crystal & symmetry & case & method & frequency below which heat is carried (90%) [cm-1] \\
\hline
orthorhombic ordered CdTe$_{0.75}$S$_{0.25}$ & Pmn2$_{1}$ & at 300 K & ML-r2SCAN+rVV10 & 54 \\
monoclinic Lu$_{2}$SiO$_{5}$ & P2$_{1}$/c & at 300 K & ML-r²SCAN & 155 \\